Pd5AuTe [P4/mmm] by ML-r2SCAN meta-GGA (remark: probably metallic, and in good metals electrons carry most of the heat) -> minimum lattice thermal conductivity 0.647 W/m-K
PtMo2B4 [Immm] by ML-r2SCAN meta-GGA (remark: probably metallic, and in good metals electrons carry most of the heat) -> minimum lattice thermal conductivity 1.81 W/m-K
CaAuRh2Ge2 [P-3m1] by ML-r2SCAN meta-GGA (remark: probably metallic, and in good metals electrons carry most of the heat) -> minimum lattice thermal conductivity 0.678 W/m-K
C3H7NiN2O2S [P-1] by ML-r²SCAN+rVV10 -> minimum lattice thermal conductivity 0.94 W/m-K
YMg5Rh2 [Immm] by ML-r2SCAN meta-GGA (remark: probably metallic, and in good metals electrons carry most of the heat) -> minimum lattice thermal conductivity 0.732 W/m-K
Ag7NbS6 [Pc] by ML-r2SCAN meta-GGA -> minimum lattice thermal conductivity 0.440 W/m-K
MnC5N2H5I [P-1] by ML-r²SCAN+rVV10 -> minimum lattice thermal conductivity 0.642 W/m-K
Ca2Pt3In6 [P-62m] by ML-r2SCAN meta-GGA (remark: probably metallic, and in good metals electrons carry most of the heat) -> minimum lattice thermal conductivity 0.453 W/m-K
Na3Zr3ScCr5O18 [P2_1] by ML-r²SCAN+U -> minimum lattice thermal conductivity 1.90 W/m-K
LaNi2Ge2 [P4/nmm] by ML-r2SCAN meta-GGA (remark: probably metallic, and in good metals electrons carry most of the heat) -> minimum lattice thermal conductivity 0.84 W/m-K
Ca2LaAsO6 [P2_1/c] by ML-r2SCAN meta-GGA -> minimum lattice thermal conductivity 1.42 W/m-K
ZrTaZn [Fmmm] by ML-r2SCAN meta-GGA (remark: probably metallic, and in good metals electrons carry most of the heat) -> minimum lattice thermal conductivity 0.741 W/m-K